Estimated by a model fitted to DFT

Q: What does ML-estimated r2SCAN+rVV10 give for cubic CoAl (100) covered by hexagonal NbN (10-10)?
A: The work of interfacial separation is 4.61 J/m^2.

Q: What does ML-estimated r2SCAN+rVV10 give for rhombohedral La4Ti3O12 (01-12) covered by trigonal MgO2H2 (0001)?
A: The work of interfacial separation is 0.99 J/m^2.

Q: What does ML-estimated r2SCAN+rVV10 give for Pm-3m NdZn(111) on Cmce Ga(100)?
A: The work of interfacial separation is 2.23 J/m^2.

Q: What does ML-estimated r2SCAN+rVV10 give for orthorhombic SrNbO3 (010) covered by tetragonal FePt (100)?
A: The work of interfacial separation is 3.48 J/m^2.

Q: What does ML-estimated r2SCAN+rVV10 give for hexagonal SrIn2P2 (0001) covered by rhombohedral LaAlO3 (0001)?
A: The work of interfacial separation is 1.04 J/m^2.

Task: estimate the ML-estimated r2SCAN+rVV10 result for cubic ScPdSb (100) covered by hexagonal WN (10-10) (remark: this method failed a lab check: work of separation).
Answer: work of interfacial separation 1.39 J/m^2

Task: estimate the ML-estimated r2SCAN+rVV10 result for Pm-3m TbMg(110) on Im-3m Ta(110).
Answer: work of interfacial separation 2.79 J/m^2

Task: estimate the ML-estimated r2SCAN+rVV10 result for cubic Fe (110) covered by cubic Mo3Si (100).
Answer: work of interfacial separation 4.45 J/m^2